Calculated results with some random noise added

1. diamond cubic Si (space group Fd-3m), nearest-neighbour pair of P at a site normally held by Si and a single S atom replacing Si: approximate HSE06 fixed-charge binding energy for P_Si(+1) + S_Si(0) → P_Si–S_Si(+1) 1.26 eV